Output of a DFT surrogate for materials that may not exist (not first-principles results):

ML-r2SCAN meta-GGA gives TiGaCoGeRh4 [No. 187] a ΔHf of -0.6 eV/atom.

ML-r2SCAN with hybrid band edges predicts that a gallium nitride channel with an a-Tm2O3 dielectric (remark: a learned potential made the glass; this method failed a lab check; 4f levels left out) has a conduction band discontinuity (barrier for electrons) of 1.3 eV.

ML-r2SCAN meta-GGA predicts that the (211) surface of NaCaPaO4 [Imma] has an E_vac − E_VBM of 4.7 eV.

ML-DFT (PBEsol) predicts that Zr4Pt2N [Fd-3m] has a room-temperature resistivity of 174 μΩ·cm.

ML-r2SCAN meta-GGA predicts that the (001) surface of CaRu2Ga2B [P4/mmm] has a work function φ of 2.6 eV.

ML-r2SCAN with HSE06's shift predicts that amorphous (Bi2O3)0.68(B2O3)0.27(Ta2O5)0.05 (remark: a learned potential made the glass; this method failed a lab check) has an estimated Tauc-plot optical bandgap of 3.5 eV.

an ML model of a dielectric-dependent hybrid+SOC gives the β-Ga1.75In0.25O3/β-AlGaO3 interface, (001) orientation, at the in-plane lattice constant of β-Al1.25In0.5Ga0.25O3 (remark: this method failed a lab check) a conduction band step from the first layer to the second layer of 1.0 eV.

ML-r2SCAN+rVV10 predicts that amorphous Sb31C47Se22 (remark: a learned potential made the glass) has a mass density (ρ) of 5.1 g/cm³.

ML-HSE06 hybrid DFT gives Cs2KMnF6 [I4/mmm] a high-frequency dielectric constant of 2.2.

ML-r2SCAN meta-GGA predicts that the RaAg2SiSe4 (0 1 1) surface [No. 7] has a surface energy γ of 0.3 J/m².

ML-r2SCAN meta-GGA predicts that a V3Sn/a-SiO2 gate stack (remark: a learned potential made the glass) has a work of adhesion Wad for rigid separation of 0.4 J/m².

ML-r2SCAN+rVV10 with HSE06 band edges predicts that a cubic zinc selenide (110)/cubic zinc aluminate (100) stack has a valence band step from the substrate to the film of 2.7 eV.

ML-r2SCAN+rVV10 predicts that amorphous Si0.77Hf0.16Ta0.07O0.419N1.077 (remark: a learned potential made the glass) has an elastic modulus (E) of 184 GPa.

ML-r2SCAN+rVV10 gives ζ-Fe2N-type ditungsten carbide (010) on a tetragonal potassium tetrafluoroaluminate (001) substrate (remark: this method failed a lab check) a separation work of 0.2 J/m².

ML-HSE06 hybrid DFT gives the ordered MgTe0.5S0.5 (0 1 1) surface [No. 51] (from the bulk band edges) an E_vac − E_VBM of 6.0 eV.

ML-r2SCAN meta-GGA predicts that the (110) surface of Th4Ru7As6 [Im-3m] has a work function φ of 3.5 eV.

ML-r2SCAN+rVV10 with HSE06 band edges gives the nickel monoaluminide (110)/niobium pentoxide (100) interface an electron Schottky barrier of 0.4 eV.

ML-r2SCAN+rVV10 with HSE06 band edges predicts that P-4m2 Ga2AsP(112) [zincblende (110)] on Pm-3m PbTiO3(110) has a valence band step from the substrate to the film of 2.4 eV.

ML-HSE06 on a learned potential's paths predicts that K migration by the vacancy mechanism in K4TaNb3S12 [R3] (charge: 1, path: the easiest) has an E_mig of 0.6 eV.

ML-r2SCAN meta-GGA predicts that the Sm2O2Te (1 1 0) surface [No. 139] (remark: 4f levels left out) has an E_vac − E_VBM of 4.0 eV.

an ML model of the study of adsorption in HSE06 (starting from r2SCAN's structures) predicts that the Al2SiSe (1 0 1) surface [No. 122] has an energy of adsorption of CO from the Heyd–Scuseria–Ernzerhof (HSE06) functional of -0.7 eV.

ML-r2SCAN meta-GGA predicts that In2AsP(110) covered by MoNi4 has an interface energy of 0.5 J/m².

ML-r2SCAN meta-GGA predicts that an isolated Se solute atom in Hf [No. 194] has an impurity solution energy relative to its pure element of -0.3 eV.

an ML model of a dielectric-dependent hybrid+SOC gives the Pb0.5Sr0.5TiO3/BiGaO3 interface, (001) orientation, at the in-plane lattice constant of LaAlO3 (remark: this method failed a lab check) a conduction band step from the first layer to the second layer of 0.7 eV.

ML-r2SCAN+rVV10 with HSE06 band edges gives a monoclinic arsenic telluride (001)/monoclinic InGa3N4(010) [wurtzite (11-20)] stack a valence band step from the substrate to the film of 1.2 eV.

ML-r2SCAN+rVV10 predicts that LaAgSn2Te4 [No. 26] has a ΔHf of -0.7 eV/atom.

ML-r2SCAN meta-GGA gives the W_Zr + Zr_W antisite pair in MgCu2-type ZrW2 (charge: 0) an antisite pair formation energy (nearby sites) of 3.2 eV.

ML-r2SCAN+rVV10 gives Ag7Sn [No. 225] a G-modulus of 29 GPa.

ML-r2SCAN meta-GGA predicts that Hf6Cu2Sn3O4 [No. 102] has a ΔHf of -1.6 eV/atom.

ML-HSE06 hybrid DFT predicts that ordered Ba0.5Ca0.5ClF [No. 99] has an estimated Eg of 7.0 eV.

ML-r2SCAN meta-GGA gives the Pt2HfSb (10-12) surface [No. 194] a r2SCAN-calculated hydrogen adsorption energy ΔE_H of -0.4 eV.

ML-PBEsol+SOC gives GaEu [Fm-3m] a room-temperature resistivity of 44 μΩ·cm.